strontium copper palladium phosphide SrCuPdP (space group No. 129) by ML-r²SCAN → bulk resistivity times mean free path along the axis where the product is largest 118 ×10⁻¹⁶ Ω m²
rhodium iridium gallium telluride RhIrGaTe (space group No. 107) by ML-r²SCAN → bulk resistivity times mean free path along the axis where the product is largest 27 ×10⁻¹⁶ Ω m²
ZrHf₄Zn₂Sn intermetallic (space group No. 123) by ML-r²SCAN → bulk resistivity times mean free path along the axis where the product is largest 28 ×10⁻¹⁶ Ω m²
Y3ZnAl3 (space group C2/m) by ML-r²SCAN → bulk resistivity times mean free path along the axis where the product is largest 42 ×10⁻¹⁶ Ω m²